| formula | space group | method | remark | highest zone-center phonon [cm⁻¹] |
|---|---|---|---|---|
| monoclinic Cs2NiC4 | C2/m | ML-hybrid DFT (HSE06) | without LO-TO splitting | 2147 |
| Rb2Ni3Se4 | Fmmm | ML-r2SCAN+rVV10 | without LO-TO splitting | 294 |
| triclinic Ca2PbP2O7 | P-1 | ML-DFT (r2SCAN) | without LO-TO splitting | 1110 |
| triclinic PbMgSi2S6 | P1 | ML-DFT (r2SCAN) | without LO-TO splitting | 577 |
| triclinic Al3Bi4Mo3O19 | P-1 | ML-r2SCANh | without LO-TO splitting | 921 |
| hexagonal Li30Y3Mg3Fe6Au2 | P6_3/mmc | ML-DFT (r2SCAN) | without LO-TO splitting | 474 |
| trigonal CaY2Bi2 | P-3m1 | ML-r2SCAN+rVV10 | without LO-TO splitting | 165 |
| MnGa2TeS3 | P1 | ML-DFT (r2SCAN) | without LO-TO splitting | 340 |
| orthorhombic ZrTi2O6 | Cmcm | ML-DFT (r2SCAN) | without LO-TO splitting | 835 |
| orthorhombic Cs3Zn3CoAgPdF14 | Ibam | ML-r2SCAN+U | without LO-TO splitting | 539 |
| (CH8O5)(C4O5) | P21 | ML-DFT (r2SCAN) | without LO-TO splitting | 3611 |
| rhombohedral Y7As3Se6 | R-3 | ML-HSEsol | without LO-TO splitting | 243 |